Machine-learning estimates, not calculations

ML-HSE06 predicts that the Na-In pair (Na_Sn–In_Sn) in α-stannous oxide (#129) (remark: shallow levels aren't counted) has a (-2/-1) CTL below the CBM of 0.34 eV.

ML-HSE06 gives the Fe-Fe pair (Fe_Al–Fe_Al) in α-aluminium oxide (remark: shallow levels aren't counted) a (0/+1) CTL below the CBM of 7.04 eV.

ML-HSE06 predicts that the vacancy-Ge pair (Va_Hf–Ge_Hf) in tetragonal hafnium orthosilicate (HfSiO4) (#141) (remark: shallow levels aren't counted) has a (-6/-4) CTL below the CBM of 1.27 eV.

ML-predicted HSE06 gives B on Ga's site next to Cd on In's site in InGaZnO4 (P2/m) (an ordered alloy) (remark: shallow levels aren't counted) a (-1/0) CTL below the CBM of 2.23 eV.

ML-predicted HSE06 gives the N-Cl pair (N_O–Cl_O) in tetragonal rutile stannic oxide (remark: shallow levels aren't counted) a (0/+1) CTL below the CBM of 1.02 eV.

estimated HSE06 gives the Ni-Ga pair (Ni_i–Ga_i) in monoclinic gallia (remark: shallow levels aren't counted) a (+3/+5) CTL below the CBM of 2.29 eV.

ML-estimated HSE06 predicts that the Nb-Nb pair (Nb_Hf–Nb_Hf) in monoclinic hafnium dioxide (#14) (remark: shallow levels aren't counted) has a (-1/0) CTL below the CBM of 1.24 eV.

ML-estimated HSE06 gives the vacancy-Ba pair (Va_N–Ba_B) in zincblende boron nitride (remark: shallow levels aren't counted) a (-2/-1) CTL below the CBM of 0.52 eV.

ML-HSE06 gives Pt on C's site next to interstitial Ni in 4H-SiC (P63mc) (remark: shallow levels aren't counted) a (-2/-1) CTL below the CBM of 0.12 eV.

estimated HSE06 predicts that the K-Mg pair (K_i–Mg_Ti) in rutile titania (#136) (remark: shallow levels aren't counted) has a (-1/+1) CTL below the CBM of 2.95 eV.

surrogate HSE06 predicts that Li on In's site next to Mo on In's site in bixbyite In2O3 (Ia-3) (remark: shallow levels aren't counted) has a (+1/+2) CTL below the CBM of 2.31 eV.

ML-estimated HSE06 predicts that the Na-F pair (Na_i–F_i) in monoclinic ordered Hf0.5Zr0.5O2 (#7) (ordered mixed crystal) (remark: shallow levels aren't counted) has a (0/+1) CTL below the CBM of 4.55 eV.

ML-estimated HSE06 gives the Re-Li pair (Re_In–Li_In) in CuAu-I ordered In0.5Ga0.5As (ordered mixed crystal) (remark: shallow levels aren't counted) a (-1/0) CTL below the CBM of 0.03 eV.

ML-HSE06 predicts that Sn on Al's site next to interstitial H in wurtzite AlN (P63mc) (remark: shallow levels aren't counted) has a (0/+2) CTL below the CBM of 3.16 eV.

ML-estimated HSE06 predicts that the Ni-Y pair (Ni_i–Y_Ca) in cubic calcium difluoride (remark: shallow levels aren't counted) has a (+1/+2) CTL below the CBM of 4.81 eV.

ML-predicted HSE06 predicts that Si on Ga's site next to interstitial Cr in wurtzite GaN (P63mc) (remark: shallow levels aren't counted) has a (+3/+4) CTL below the CBM of 3.08 eV.

ML-HSE06 gives the Au-Au pair (Au_Si–Au_Si) in diamond cubic elemental silicon (remark: shallow levels aren't counted) a (-1/0) CTL below the CBM of 0.47 eV.

surrogate HSE06 gives the N-S pair (N_i–S_O) in quartz (silicon dioxide) (#154) (remark: shallow levels aren't counted) a (+1/+2) CTL below the CBM of 6.67 eV.

estimated HSE06 predicts that Ga on Ge's site next to Ga on Ge's site in rutile GeO2 (P42/mnm) (remark: shallow levels aren't counted) has a (-1/0) CTL below the CBM of 3.08 eV.

ML-predicted HSE06 predicts that interstitial H next to interstitial Zr in monoclinic ZrO2 (P21/c) (remark: shallow levels aren't counted) has a (+1/+3) CTL below the CBM of 1.64 eV.

surrogate HSE06 gives S on Te's site next to interstitial Be in ZnTe (F-43m) (remark: shallow levels aren't counted) a (0/+2) CTL below the CBM of 0.95 eV.

ML-HSE06 gives the F-C pair (F_O–C_O) in rocksalt magnesia (remark: shallow levels aren't counted) a (+3/+5) CTL below the CBM of 5.3 eV.

ML-HSE06 gives Sr on Si's site next to a vacancy of Si in β-Si3N4 (P63/m) (remark: shallow levels aren't counted) a (-3/-2) CTL below the CBM of 2.93 eV.

ML-estimated HSE06 gives the Be-F pair (Be_i–F_As) in zincblende gallium(III) arsenide (#216) (remark: shallow levels aren't counted) a (0/+2) CTL below the CBM of 0.79 eV.

ML-predicted HSE06 predicts that the F-Fe pair (F_i–Fe_Cd) in cubic cadmium(II) telluride (remark: shallow levels aren't counted) has a (0/+1) CTL below the CBM of 1.39 eV.

ML-predicted HSE06 predicts that the C-Sc pair (C_i–Sc_Ce) in ceria (cerium(IV) oxide) (remark: shallow levels aren't counted) has a (-3/-2) CTL below the CBM of 0.18 eV.

surrogate HSE06 gives interstitial Cr next to interstitial Li in Si2N2O (Cmc21) (remark: shallow levels aren't counted) a (+2/+3) CTL below the CBM of 6.11 eV.

estimated HSE06 predicts that the Cu-Cd pair (Cu_i–Cd_Zn) in cubic zinc(II) sulfide (remark: shallow levels aren't counted) has a (-1/+1) CTL below the CBM of 0.49 eV.

ML-estimated HSE06 predicts that Ni on Zn's site next to S on O's site in wurtzite ZnO (P63mc) (remark: shallow levels aren't counted) has a (0/+1) CTL below the CBM of 2 eV.

estimated HSE06 predicts that the Sr-Sn pair (Sr_La–Sn_Al) in rhombohedral lanthanum aluminum oxide (remark: shallow levels aren't counted) has a (-1/0) CTL below the CBM of 0.25 eV.